All values below are estimates from a machine-learned model of what the named method would give, not calculations or measurements. Some random noise has been added.

Within ML-estimated r2SCAN+rVV10, the interfacial work of separation (both surfaces relaxed, impurity retained by the one that binds it more strongly) for TiN(001) in contact with anti-CdI2-structured Ta2C(01-12) across an interface containing carbon at a coverage of 0.38 ML (remark: this method has passed no lab check, and failed one on pairs that react) comes to 1.3 J m⁻².
The relaxed interfacial work of separation for the Ce(111)/Sr-terminated orthorhombic perovskite-structured SrHfO3(101) stack with carbon impurities at 8.3e14 cm⁻² between the layers (remark: this method failed a lab check: a work of adhesion's change between two substrates), according to ML-estimated r2SCAN+rVV10, is 1.47 J m⁻².
As for the Bi(0001)/V-terminated aluminium diboride-structured VB2(0001) interface with a sheet density of 8.1e14 carbon atoms per cm² (remark: this method has passed no lab check, and failed one on pairs that react), the relaxed separation work with ML-estimated r2SCAN+rVV10 comes out at 0.8 J m⁻².
The ML-estimated r2SCAN data give the relaxed work of separation for the Nb(110)/SrO-terminated cubic perovskite-structured SrTiO3(001) junction incorporating a sheet density of 7.9e14 oxygen atoms per cm² (remark: not checked against measurements) as 0.9 J m⁻².
Note that the ML-estimated r2SCAN+rVV10 relaxed work of adhesion for antifluorite-structured Na2O(111) coated with Ir(001), with 2.9e14 atoms/cm² of nitrogen at the boundary (remark: this method failed a lab check: a work of adhesion's change between two substrates) is 0.9 J m⁻².
Turning to Ir(111)/GeO2(0001) (quartz type) with 4.8 chromium atoms per square nanometre between film and substrate (remark: not checked against measurements), the ML-estimated r2SCAN separation energy per unit area (after relaxation, impurity kept on the side that minimizes the energy) amounts to 0.85 J m⁻².
For the work of separation (relaxed separated slabs minus the joined interface, per unit area, with the impurity on its preferred side) of a layer of Bi(0001) on a substrate of fluorite-structured CoSi2(111) with hydrogen at a coverage of 1.43 ML sandwiched between them (remark: not checked against measurements), ML-estimated r2SCAN yields about 0.23 J m⁻².
For reference, the ML-estimated r2SCAN relaxed separation work for an overlayer of Pd(111) on TiO2(101) (rutile type) with 4.0e14 atoms/cm² of nitrogen at the buried interface (remark: not checked against measurements) is 0.24 J m⁻².
For reference, the ML-estimated r2SCAN+rVV10 relaxed work of separation (impurity left on the energetically preferred surface) for a film of TiN(001) on TaN(10-10) (tungsten carbide type) with 11.9 atoms of chlorine per square nanometre at the interface (remark: this method has passed no lab check, and failed one on pairs that react) is about 2.1 J m⁻².
As for an interface holding a sheet density of 6.6e14 manganese atoms per cm² between Na(110) and rock salt-structured BaO(001) (remark: this method failed a lab check: a work of adhesion's change between two substrates), the relaxed interfacial work of separation with ML-estimated r2SCAN+rVV10 comes out at about 0.81 J m⁻².
Estimated interfacial work of separation (both surfaces relaxed, impurity retained by the one that binds it more strongly) for Re(0001) in contact with rock salt-structured MgO(110) across an interface containing boron at a coverage of 0.85 ML (remark: not checked against measurements) (ML-estimated r2SCAN): 2.15 J m⁻².
For the relaxed interfacial work of separation for the Ru(0001)/B-type pentoxide-structured Nb2O5(111) interface after the addition of a sheet density of 6.0e14 sulfur atoms per cm² (remark: this method failed a lab check: a work of adhesion's change between two substrates), the ML-estimated r2SCAN+rVV10 value is about 0.4 J m⁻².
Question: For the Ni(001)/SrO-terminated cubic perovskite-structured SrTiO3(001) junction incorporating 4.0 atoms/nm² of nitrogen (remark: not checked against measurements), what is the relaxed work of separation in ML-estimated r2SCAN? Answer: 0.7 J m⁻².
Checked the ML-estimated r2SCAN relaxed work of separation (impurity left on the energetically preferred surface) for Sn(100) on CuAl2-structured Ni2B(101) with fluorine at 1 monolayer coverage between them (remark: not checked against measurements) and got about 0.90 J m⁻².
For an overlayer of Sr(111) on Al-terminated 211 MAX-structured Ti2AlC(0001) with 1.2e15 atoms/cm² of phosphorus at the buried interface (remark: not checked against measurements), ML-estimated r2SCAN gives the relaxed work of separation (impurity left on the energetically preferred surface) as about 1.4 J m⁻².
Modelling the Cu(111)/fluorite-structured SrF2(110) interface after the addition of magnesium at 0.56 monolayer coverage (remark: not checked against measurements) with ML-estimated r2SCAN, one finds that the relaxed separation work is 0.7 J m⁻².
For TiN(001) on rock salt-structured NaCl(001) with fluorine at an areal density of 5.2 nm^-2 trapped beneath the film (remark: this method failed a lab check: a work of adhesion's change between two substrates), ML-estimated r2SCAN+rVV10 gives the relaxed separation work (lower of the values for leaving the impurity on the film or on the substrate) as 0.3 J m⁻².
The ML-estimated r2SCAN+rVV10 prediction for the impurity-modified work of separation of an overlayer of CuPd(110) on rutile-structured RuO2(100) with a sheet density of 1.3e15 carbon atoms per cm² at the buried interface (remark: this method has passed no lab check, and failed one on pairs that react) is 0.9 J m⁻².
